Estimates, from a fitted model

Columns: ML-estimated forbidden gap [electron volts]; ML-estimated nanoindentation hardness [HV]
Cs3AsMo3O13 is 3.3 280
SrCu2Te2 is 1.6 170
Ce0.7Lu0.3O1.9 is 3.1 900
ScFe2TaO6 is 2.0 900
As4O3 is 2.6 230
Mg0.33Ni0.67O is 3.8 744
In1.76Ga0.24HgSe4 is 1.5 160
Sb2S0.06O2.94 is 3.2 270